# Output of a DFT surrogate for real and hypothetical materials (not calculations)

ML-r²SCAN+rVV10 with HSE06 band edges gives 1L-α-In2Se3 (tetrahedral indium down) in contact with nickel (100) (remark: this method failed a lab check) a Schottky barrier height for electrons of 0.23 eV. ML-r²SCAN+rVV10 with HSE06 band edges predicts that 1L-WSSe (Se side down) in contact with thallium (10-10) (remark: this method failed a lab check) has a Schottky barrier height for electrons of 0.59 eV. ML-r²SCAN+rVV10 with HSE06 band edges predicts that 1L-PtS2 in contact with zirconium ditelluride (remark: this method failed a lab check) has a Schottky barrier height for electrons of 0.79 eV. ML-r²SCAN+rVV10 with HSE06 band edges gives 1L-arsenene in contact with silver (110) (remark: this method failed a lab check) a Schottky barrier height for electrons of 0.50 eV. ML-r²SCAN+rVV10 with HSE06 band edges predicts that 1L-WSSe (Se side down) in contact with tantalum (100) (remark: this method failed a lab check) has a Schottky barrier height for electrons of 0.71 eV. ML-r²SCAN+rVV10 with HSE06 band edges predicts that 1L-α-In2Se3 (tetrahedral indium down) in contact with yttrium (10-10) (remark: this method failed a lab check) has a Schottky barrier height for electrons of 0.38 eV. ML-r²SCAN+rVV10 with HSE06 band edges predicts that 1L-MoSSe (S side down) in contact with arsenic (01-12) (remark: this method failed a lab check) has a Schottky barrier height for electrons of 0.28 eV. ML-r²SCAN+rVV10 with HSE06 band edges predicts that monolayer PtTe2 on PtTe (remark: this method failed a lab check) has a Schottky barrier height for electrons of 0.79 eV. ML-r²SCAN+rVV10 with HSE06 band edges gives 1L-MoSe2 in contact with lead (111) (remark: this method failed a lab check) a Schottky barrier height for electrons of 0.48 eV. ML-r²SCAN+rVV10 with HSE06 band edges gives 1L-GeS in contact with rhodium (111) (remark: this method failed a lab check) a Schottky barrier height for electrons of 0.89 eV. ML-r²SCAN+rVV10 with HSE06 band edges predicts that 1L-GaS in contact with zirconium silicon sulfide (remark: this method failed a lab check) has a Schottky barrier height for electrons of 1.28 eV. ML-r²SCAN+rVV10 with HSE06 band edges predicts that 1L-WSi2N4 in contact with CuZn (110) (remark: this method failed a lab check) has a Schottky barrier height for electrons of 1.49 eV. ML-r²SCAN+rVV10 with HSE06 band edges gives 1L-BiOI in contact with arsenic (0001) (remark: this method failed a lab check) a Schottky barrier height for electrons of -0.18 eV. ML-r²SCAN+rVV10 with HSE06 band edges gives 1L-BiOI in contact with purple plague (111) (remark: this method failed a lab check) a Schottky barrier height for electrons of -0.55 eV. ML-r²SCAN+rVV10 with HSE06 band edges gives 1L-WSSe (S side down) in contact with rhodium ditelluride (remark: this method failed a lab check) a Schottky barrier height for electrons of 0.88 eV. ML-r²SCAN+rVV10 with HSE06 band edges gives monolayer WSi2N4 on Os(0001) (remark: this method failed a lab check) a Schottky barrier height for electrons of 1.63 eV.